| Compound | Symmetry | Method | Interband imaginary permittivity ε″ at 3 eV |
|---|---|---|---|
| orthorhombic Rh5 Ru2 Zn1 | No. 55 | ML-r²SCAN | 16.5 |
| cubic Sb1 Sr3 Te1 | No. 221 | ML-r2SCAN+rVV10 | 6.88 |